crystal & theory & E$_{v}$(Ge) - E$_{v}$(Rb$_{2}$PtCl$_{6}$) [eV] \\
\hline
Fd-3m Ge(111) on Fm-3m Rb2PtCl6(110) & ML-r²SCAN+rVV10 with HSE06 band edges & 2.21 \\